Estimates, from a fitted model

compound | ML-estimated elastic constant C33 [GPa]
Si2Y3 | 124
Y2Ag2Se5Sn | 83
SrMg(CO3)2 | 98
F6GeZn | 100
F2Te | 45.0
GaO | 162
Be0.5Zn0.5O | 297
hexagonal CRu (P6_3/mmc) | 690
NdO11RbTl6 | 177
F2 | 11.0
B2Ir5Si | 419
Ho0.8Er0.2 | 77
tetragonal CrGeS4 (I-4) | 46.7
rhombohedral Cl3Co (R-3c) | 73
C6P | 107
tetragonal F4LaLi (I4_1/a) | 153
Gd1.9Sr0.1CaO4 | 226
LiS3Ta | 104
B2CaN3 | 143
Ir3MgO10Te | 416
Mg0.028Ba0.028Hf0.056Al0.888N | 334
LiO4RbSe | 51
Mg0.0396Sc0.0044Hf0.044Al0.912N | 336